Machine-learning estimates, not calculations

crystal; space group; case; theory; result
polar orthorhombic HfO2; -; nearest-neighbour pair of Lu occupying one Hf site and Y on the Hf sublattice; ML-predicted HSE06; binding energy evaluated at the host's own trapped hole's level 0.7 eV
C-type Y2O3; -; C-on-O substitution next to Cu at an interstitial site; ML-estimated HSE06; energy released by the reaction C_O(-2) + Cu_i(-1) → C_O–Cu_i(-3) 0.48 eV
h-BN; -; Ag on B's site next to Cu on B's site; ML-HSE06; binding energy of the pair in charge state -1 1.31 eV
rutile GeO2; P42/mnm; nearest-neighbour configuration of one H atom in an interstitial position and the Na-on-Ge substitution; ML-predicted HSE06; complex binding energy, Na_Ge(-2) + H_i(+1) → Na_Ge–H_i(-1) 1.68 eV